Estimated by a model fitted to DFT

ML-estimated hybrid DFT (HSE06) run on o-hafnia (#29), In_Hf-Ti_Hf complex finished: binding energy (positive if they attract) (In_Hf(-1) + Ti_Hf(-2) → In_Hf–Ti_Hf(-3)) = -0.24 eV